Within ML-r2SCAN, Ga3Ag4Ge4 (No. 71) is found to have a visible light transmittance of a 10 nm film of 14.5 %. NbSIrAl (No. 119) was studied in ML-r2SCAN, where its visible light transmittance of a 10 nm film equals 23.9 %. Within ML-r2SCAN, La4NiPd3 (No. 6) is found to have a visible light transmittance of a 10 nm film of 28.2 %. Sc9Mn3ZnRu12Rh3 (No. 123) was studied in ML-r2SCAN, where its visible light transmittance of a 10 nm film equals 26.2 %. Within ML-r2SCAN, ZrSc2TiCu3 (No. 123) is found to have a visible light transmittance of a 10 nm film of 34.4 %. SrPt4Zn8 (I4/mmm) was studied in ML-r2SCAN, where its visible light transmittance of a 10 nm film equals 42.2 %. Zn3InIrRh3 (No. 2) was studied in ML-r2SCAN, where its visible light transmittance of a 10 nm film equals 23.7 %. Pt2Zn6Ga (No. 12) was studied in ML-r2SCAN, where its visible light transmittance of a 10 nm film equals 22.2 %.